Approximate values: calculated results with some random noise added.

Q: What is the approximate r2SCAN+rVV10 with HSE06 band edges Schottky barrier to the valence band for a CuAu-I-type MnPt(101) contact on rhombohedral ZnPtF6(01-12) (remark: this method failed a lab check: a barrier's change between two metals on one substrate)? A: about 2.10 eV.
For the Schottky barrier to the valence band of the Pt(111)/single-layer PtS2 contact (remark: this method failed a lab check: a barrier's change between two contacts, against spectra), approximate r2SCAN+rVV10 with HSE06 band edges yields about 1.7 eV.
Modelling a MAX-phase Zr2InN(0001) contact on cubic Si(111) (remark: this method failed a lab check: a barrier's change between two metals on one substrate) with approximate r2SCAN+rVV10 with HSE06 band edges, one finds that the Schottky barrier to the valence band is about 0.84 eV.
The Schottky barrier to the valence band for TaN/BAs(110) (remark: this method failed a lab check: a barrier's change between two contacts on one III–V crystal; this method failed a lab check: a barrier's change between two nitrides or other such compounds on Si or Ge), according to approximate r2SCAN with HSE06 band edges, is about 0.33 eV.
According to approximate r2SCAN+rVV10 with HSE06 band edges, the Schottky barrier to the valence band for an orthorhombic NiGe(001) contact on cubic perovskite SrMnO3(100) (remark: this method failed a lab check: a barrier's change between two metals on one substrate) equals about 1.5 eV.
Estimated Schottky barrier to the valence band for LaIr2/AlGaN2(0001) (remark: this method failed its lab check) (approximate r2SCAN with HSE06 band edges): 4.1 eV.
For crystalline Rh deposited on a-HfSiO4 (remark: a learned potential made the glass; doubtful), the Schottky barrier to the valence band expected from approximate r2SCAN with HSE06 band edges is about 3.36 eV.
Applied to crystalline MgNb deposited on a-HfSiO4, with 7 O/nm² at the interface (remark: a learned potential made the glass; doubtful), approximate r2SCAN with HSE06 band edges gives the Schottky barrier to the valence band as 5.2 eV.
With approximate r2SCAN with hybrid band edges, the ΔEv (barrier for holes from GaN into B0.5Sc0.5O0.91N0.39) for the a-B0.5Sc0.5O0.91N0.39–GaN interface (remark: a learned potential made the glass) is about 0.18 eV.
Question: For PtGe/6H-SiC(000-1) (remark: this method failed its lab check), what is the Schottky barrier to the valence band in approximate r2SCAN with HSE06 band edges? Answer: 2.05 eV.
If you need the Schottky barrier to the valence band for Nb3Au2/O-terminated diamond(001) (remark: this method failed its lab check), approximate r2SCAN with HSE06 band edges gives 1.8 eV.
In the approximate r2SCAN+rVV10 with HSE06 band edges description of monolayer PbI2 on Bi(0001) (remark: this method failed a lab check: a barrier's change between two contacts, against spectra), the Schottky barrier to the valence band is 2.4 eV.
Result for a NaCl-type InTe(111) contact on grossite CaAl4O7(110) (remark: this method failed a lab check: a barrier's change between two metals on one substrate), approximate r2SCAN+rVV10 with HSE06 band edges level, Schottky barrier to the valence band: 3.24 eV.
For the Schottky barrier to the valence band of monolayer TiS3 on Ni(110) (remark: the sheet didn't stay whole; this method failed a lab check: a barrier's change between two contacts, against spectra), approximate r2SCAN+rVV10 with HSE06 band edges yields about 1.0 eV.
